These notes report only estimates from a machine-learned model of what the named methods would give, not calculations or measurements. Some random noise has been added.

If surrogate HSE06 is used for a cluster of three Se substituted next to a vacancy in silicon with an extra W atom between lattice sites attached, the resulting interstitial detachment energy (cost of moving the added interstitial far from the cluster, all species neutral) is about 1.1 eV.
Note that the surrogate HSE06 binding energy of the added interstitial for an interstitial Au atom trapped by the vacancy-dopant cluster Mg3V in silicon (remark: all defects neutral) is 3.95 eV.
For reference, the surrogate HSE06 neutral-pair binding energy (positive when the pair is more stable than its separate neutral parts) for Si with an extra Sc atom between lattice sites sitting right next to interstitial Hf is 1.85 eV.
Turning to the Y-on-Si substitution in the first coordination shell of an interstitial Nb atom in Si (Fd-3m), the surrogate HSE06 complex binding energy (sum of the two neutral formation energies minus that of the neutral pair) amounts to 2.06 eV.
For the total complex binding energy (summed formation energies of the neutral constituents minus that of the neutral cluster) of a vacancy whose nearest neighbours include one Sb and three Be in germanium, surrogate HSE06 yields 3.60 eV.
Note on an extra Ti atom between lattice sites adjacent to a substitutional Be atom in silicon: pair stabilization energy (energy saved by combining two neutral defects into a neutral complex) with surrogate HSE06 is about 2.3 eV.
In surrogate HSE06, the interstitial detachment energy (cost of moving the added interstitial far from the cluster, all species neutral) associated with interstitial Li attached to the vacancy-dopant cluster Zn2V in Ge is 1.46 eV.
The short answer is that the surrogate HSE06 trapping energy (energy released when the neutral cluster binds one more neutral interstitial) for one O atom in an interstitial position trapped by a dopant-vacancy complex of composition Zn2V in Ge is 2.4 eV.
With exchange and correlation described by surrogate HSE06, the capture energy (drop in energy on adding one neutral interstitial to the neutral cluster) for interstitial Nb attached to the vacancy-centred Bi3V cluster in germanium is 1.4 eV.
The surrogate HSE06 prediction for the binding energy (cost of moving the two defects far apart, all species neutral) of SiGe containing Sb on the Si sublattice and Pt on the Si sublattice as nearest neighbours is 1.1 eV.
The short answer is that the surrogate HSE06 stepwise interstitial binding energy for the complex formed when the B_i defect joins a monovacancy with two Se substituted in its first shell in germanium (remark: all defects neutral) is 3.9 eV.
We consider a dopant-vacancy complex of composition AsV in Ge (Fd-3m) with the N_i defect attached, for which the surrogate HSE06 sequential binding energy (energy with which the preformed neutral cluster holds one further neutral interstitial) is 3.2 eV.
